According to ML-r2SCAN+rVV10 with HSE06 band edges, Ti(0001)/1L WSe2 (remark: this method failed a lab check) has an electron barrier of 0.8 eV.
According to ML-r2SCAN+rVV10 with HSE06 band edges, HfN(100)/1L ZrSe3 (remark: this method failed a lab check) has an electron barrier of 0.3 eV.